Estimates, from a fitted model

ML-estimated band gap [eV]
Rb₂NaVCl₆: 2.60
Rb₂SmP₂Se₇: 2.03
TaCl₃.₈I₀.₂: 1.79
Se3SnTi0.2Zr0.8: 0.86
La0.8Nd0.2Se2: 0.97
RbCa₂AlSe₄: 3.19
Mn₂Ni₃O₇: 1.86
TlAsS₁.₈₅O₀.₁₅: 2.10
BaSmCuO₃ (Pnma, No. 62): 2.93
CaBi₁.₉₄Sb₀.₀₆O₄: 3.02
Pb0.95Ba0.05HfO3: 3.51
Fe(ErO₂)₂: 2.41
Ba3Nd2Ho2As4S19: 2.31
Zn(BiS₃)₂: 1.19
Hg0.88Cd0.12Te: 0.14
Te₀.₅₅Se₀.₃₅PbS₀.₀₇₅As₀.₀₂₅ (Fm3̄m, No. 225): 0.30